crystal & space group & case & method & result \\
\hline
Sr2SiAs2F18 & P21/c & at 300 K & ML-DFT-r2SCAN & anharmonic phonon linewidth as a percentage of phonon frequency (weighted by heat capacity) 5.29 \\
ZrNb$_{5}$In$_{2}$ intermetallic & P$\bar{4}$m2, tetragonal & - & ML-DFT-r2SCAN & minimum Drude plasma frequency over polarization directions 3.31 eV \\
ZrNiPdSn intermetallic & F$\bar{4}$3m, cubic & - & ML-DFT-r2SCAN & largest local moment 0.240 μB \\
Mg$_{8}$PdNi$_{2}$ intermetallic & Immm, orthorhombic & - & ML-DFT-r2SCAN & imaginary part of the dielectric constant due to interband transitions at 1 eV 30.7 \\